Machine-learning estimates, not calculations

Ta$_6$S (100) [C2/c] on ZrS$_3$ (001) [P2$_1$/m] was studied in ML-r2SCAN+rVV10 (remark: this method failed a lab check: work of separation), where its work of separation W$_{sep}$ equals 2.59 J m-2.